ML-r2SCAN+U+rVV10 predicts that Tl3NaFeCl6 (C2/c) has an incompressibility K of 25 GPa.

ML-r2SCAN meta-GGA gives GaOF (Pbca, no. 61) an incompressibility K of 145 GPa.

ML-r2SCAN+rVV10 predicts that C<sub>4</sub>H<sub>20</sub>MnN<sub>4</sub>Se<sub>2</sub> (C2/c, no. 15) has an incompressibility K of 13 GPa.

ML-r2SCAN meta-GGA predicts that the Sr-Ir-Zn compound Sr<sub>2</sub>IrZn (P1, no. 1) has an incompressibility K of 32 GPa.

ML-r2SCAN meta-GGA predicts that the Sc-Zn-In-Ga compound ScZnInGa (Pmmm, no. 47) has an incompressibility K of 80 GPa.

ML-r2SCAN meta-GGA gives the La-Ca-Ag-Zn compound LaCaAgZn (Amm2, no. 38) an incompressibility K of 40 GPa.

ML-r2SCAN meta-GGA gives SrFe<sub>6</sub>Bi<sub>3</sub>Si (strontium iron bismuth silicide) (P-6m2, no. 187) an incompressibility K of 72 GPa.

ML-r2SCAN+rVV10 predicts that Ca<sub>3</sub>Zn<sub>2</sub>As<sub>4</sub> (calcium zinc arsenide) (C2/m, no. 12) has an incompressibility K of 55 GPa.

ML-r2SCAN+rVV10 predicts that triclinic B12H10PbNO5 (P-1, no. 2) has an incompressibility K of 18 GPa.

ML-r2SCAN+rVV10 gives Ga<sub>4</sub>P<sub>3</sub>As (P-43m, no. 215) an incompressibility K of 83 GPa.

ML-r2SCAN meta-GGA predicts that Tl<sub>2</sub>TeO<sub>4</sub> (Pnma, no. 62) has an incompressibility K of 22 GPa.

ML-r2SCAN meta-GGA gives Hf<sub>4</sub>ZnGaC<sub>2</sub> (hafnium zinc gallium carbide) (P6<sub>3</sub>/mmc, no. 194) an incompressibility K of 138 GPa.

ML-r2SCAN meta-GGA predicts that Sr<sub>5</sub>Ge<sub>2</sub>Pt (P2/m, no. 10) has an incompressibility K of 32 GPa.

ML-r2SCAN meta-GGA predicts that the Nb-Pd-Cu compound Nb<sub>2</sub>Pd<sub>3</sub>Cu (Pmm2, no. 25) has an incompressibility K of 201 GPa.

ML-r2SCAN meta-GGA gives the Nb-Ag-Ni compound NbAgNi (Imma, no. 74) an incompressibility K of 171 GPa.

ML-r2SCAN meta-GGA gives Y22Al2Ga3Pd48 (P3m1) an incompressibility K of 120 GPa.

ML-r2SCAN meta-GGA predicts that the Ru-Zn-Ga compound RuZn<sub>6</sub>Ga (P4/mmm, no. 123) has an incompressibility K of 118 GPa.

ML-r2SCAN meta-GGA gives Cu<sub>3</sub>Ga<sub>3</sub>CoSe<sub>8</sub> (copper gallium cobalt selenide) (P-4, no. 81) an incompressibility K of 63 GPa.

ML-r2SCAN meta-GGA predicts that YAlN<sub>2</sub> (yttrium aluminum nitride) (R-3m, no. 166) has an incompressibility K of 177 GPa.

ML-r2SCAN meta-GGA predicts that the Ca-Sc-Ni-Ir compound Ca<sub>3</sub>Sc<sub>9</sub>Ni<sub>11</sub>Ir (C2/m, no. 12) has an incompressibility K of 86 GPa.

ML-r2SCAN meta-GGA predicts that the Sr-Rh-Al compound Sr<sub>2</sub>Rh<sub>2</sub>Al (C2/c, no. 15) has an incompressibility K of 64 GPa.

ML-r2SCAN meta-GGA gives Pd<sub>8</sub>GeAs<sub>2</sub> (C2/m, no. 12) an incompressibility K of 151 GPa.

ML-r2SCAN meta-GGA gives TiVP<sub>2</sub> (titanium vanadium phosphide) (P-3m1, no. 164) an incompressibility K of 127 GPa.

ML-r2SCAN meta-GGA predicts that the Y-Zr-Zn-Ga compound Y<sub>3</sub>Zr<sub>3</sub>Zn<sub>3</sub>Ga<sub>2</sub> (P3m1, no. 156) has an incompressibility K of 82 GPa.